the interface between In (101) and B-terminated aluminium diboride-type ScB2 (11−21) was studied in ML-r²SCAN+rVV10 (remark: this method failed a lab check), where its work of separation equals 1.95 J/m². Tm3O3N in R-3m (at 300 K) was studied in ML-r2SCAN, where its isotopically pure lattice thermal conductivity equals 11.5 W/(m K). N on the S site (N_S) in Cd4Se3S in Pmn21, orthorhombic was studied in ML-r²SCAN+rVV10 with HSE06 band edges (remark: further charges may be stable), where its transition level above valence band (0/-1) equals 0.31 eV. Within ML-r2SCAN, diiridium phosphide (010) in Pnnm, orthorhombic is found to have a work function of 5.26 eV. the a-SiO2/a-HfO2 interface with Ag–Zr oxide interlayer (cation ratio 50:50, total cation dose 10.9×10¹⁴ cm⁻²) was studied in ML-r2SCAN (remark: a learned potential made the glass; this method failed a lab check; the HfO2 is largely crystalline), where its threshold shift equals -0.677 V. Within ML-r2SCAN, V and Sb on each other's sites in Li8SbV7O24 in R3 (charge: 0) is found to have an energy to exchange two nearby atoms of 0.59 eV. Within ML-r²SCAN, quasi-harmonic to first order, LaPdCu in C2/m, monoclinic is found to have a mean linear thermal expansion at 300 K by r2SCAN of 13.7 10⁻⁶/K. Within ML-r2SCAN, Li2Mg2W2O9 in P3c1, trigonal is found to have a bulk modulus of 114 GPa. Within ML-r²SCAN+rVV10, the face-centered cubic Ag (110)/rhombohedral Ca2PI (10-14) interface (remark: this method failed a lab check) is found to have a work of separation of 1.00 J/m². the interface between Ga (010) and N-terminated ε-Fe2N-type Ta2N (0001) was studied in ML-r²SCAN+rVV10 (remark: this method failed a lab check), where its work of separation equals 1.51 J/m². (SiO2)0.561(In2O3)0.259(Ga2O3)0.18 glass was studied in ML-r2SCAN (remark: a learned potential made the glass), where its static dielectric constant equals 9.4. the interface of In0.125Al0.125Ga0.75Sb with AlSb on InAs(001) was studied in ML-HSE06 + SOC (remark: this method failed a lab check), where its hole barrier from the first layer into the second equals 0.44 eV.